# ML estimates for materials that may not exist (not first-principles results)

With ML-r2SCAN, we obtain for YCo$_{2}$Al$_{3}$ (Imma, No. 74) a lowest plasmon energy of 16 eV.

Calculations on Hf$_{3}$Mg$_{2}$Si$_{2}$Ni$_{3}$ (Amm2, No. 38) with ML-r2SCAN yield a lowest plasmon energy of 17 eV.

With ML-r2SCAN, we obtain for Y$_{2}$Al$_{3}$Si$_{2}$ (C2/m, No. 12) a lowest plasmon energy of 16 eV.

Calculations on Hf$_{4}$Sc$_{2}$Ta$_{3}$Zn$_{2}$Ir (P4/mmm, No. 123) with ML-r2SCAN yield a lowest plasmon energy of 17 eV.

Calculations on Zr$_{2}$Ni$_{3}$CoSi$_{4}$ (P$\bar{4}$m2, No. 115) with ML-r2SCAN yield a lowest plasmon energy of 19 eV.

With ML-r2SCAN, we obtain for Zr5TiSiSn3Pt5 (P21/m) a lowest plasmon energy of 16 eV.

With ML-r2SCAN+rVV10, we obtain for HgHf$_{4}$S$_{8}$ (R$\bar{3}$m, No. 166) a lowest plasmon energy of 1 eV.

Calculations on Tb3Pd2Au (P21/m) with ML-r2SCAN yield a lowest plasmon energy of 12 eV.

Calculations on Ta$_{3}$N$_{2}$Te (P6$_{3}$/mmc, No. 194) with ML-r2SCAN yield a lowest plasmon energy of 19 eV.

Calculations on Ca$_{4}$YSe$_{5}$ (I4/mmm, No. 139) with ML-r2SCAN+rVV10 yield a lowest plasmon energy of 1 eV.

With ML-r2SCAN, we obtain for YSc$_{2}$Ru$_{2}$ (P4/mbm, No. 127) a lowest plasmon energy of 10 eV.

With ML-r2SCAN, we obtain for Hf$_{5}$YNi$_{6}$ (Immm, No. 71) a lowest plasmon energy of 15 eV.

With ML-r2SCAN, we obtain for ZnHf4N3 (P63/mmc) a lowest plasmon energy of 16 eV.

Calculations on Cu$_{3}$SiO$_{2}$Te$_{2}$ (C2, No. 5) with ML-r2SCAN yield a lowest plasmon energy of 10 eV.

Calculations on Zr$_{3}$NiIrPdAl$_{3}$ (Imma, No. 74) with ML-r2SCAN yield a lowest plasmon energy of 17 eV.

Calculations on TlHf$_{5}$Se$_{8}$ (C2/m, No. 12) with ML-r2SCAN yield a lowest plasmon energy of 18 eV.

With ML-r2SCAN, we obtain for Sc$_{4}$TaRu$_{5}$ (P4/mmm, No. 123) a lowest plasmon energy of 12 eV.

Calculations on La$_{6}$TiSb$_{2}$ (P$\bar{6}$2m, No. 189) with ML-r2SCAN yield a lowest plasmon energy of 12 eV.

With ML-r2SCAN, we obtain for Y$_{3}$Mg$_{3}$Pt$_{2}$Si (P$\bar{6}$2m, No. 189) a lowest plasmon energy of 13 eV.

Calculations on Ba$_{14}$Lu$_{7}$TiFe$_{7}$O$_{43}$ (C2, No. 5) with ML-r2SCAN+U yield a lowest plasmon energy of 3 eV.

With ML-r2SCAN, we obtain for Ba$_{2}$MgIr$_{3}$Sn$_{4}$ (P$\bar{4}$m2, No. 115) a lowest plasmon energy of 12 eV.

With ML-r2SCAN, we obtain for LuRu$_{5}$Au$_{4}$ (P4/mmm, No. 123) a lowest plasmon energy of 15 eV.

Calculations on Mg$_{5}$Pd$_{4}$In (P4/mmm, No. 123) with ML-r2SCAN yield a lowest plasmon energy of 12 eV.

Calculations on BaHAuZn2 (I-4m2) with ML-r2SCAN+rVV10 yield a lowest plasmon energy of 10 eV.